Predictions of a model fitted to DFT (not simulated directly):

| Compound | Symmetry | Method | Remark | Top optical phonon [cm⁻¹] |
|---|---|---|---|---|
| Mn5(AsO4)3Cl | I4/mcm | ML-r2SCAN+U | without LO-TO splitting | 900 |
| D019 Mg3Sn | - | ML-r2SCAN | without LO-TO splitting | 257 |
| IrSeF | P-1 | ML-r2SCAN+rVV10 | without LO-TO splitting | 393 |
| SrMn3Rh2SO10 | R-3 | ML-r2SCAN+U | without LO-TO splitting | 838 |